Neural-network predictions for known or invented materials (not first-principles results).

[ML-r2SCAN+rVV10] RbGaAl2Cl8 [R-3]: distance to the next valence band = 1.057 eV
[ML-r2SCAN meta-GGA] Hf3N4As4 [No. 121]: distance to the next valence band = 0.129 eV
[ML-r2SCAN meta-GGA] Al2GeS [No. 122]: distance to the next valence band = 0.002 eV
[ML-r2SCAN meta-GGA] FrTaN2 [No. 122]: distance to the next valence band = 0.000 eV
[ML-r2SCAN meta-GGA] CaIn2O4 [No. 62]: distance to the next valence band = 0.000 eV
[ML-r2SCAN meta-GGA] NaN5 [Pnma]: distance to the next valence band = 0.002 eV
[ML-r2SCAN meta-GGA] KTa3O8 [No. 67]: distance to the next valence band = 0.006 eV
[ML-r2SCAN+rVV10] BaCa8Sb6 [No. 155]: distance to the next valence band = 0.393 eV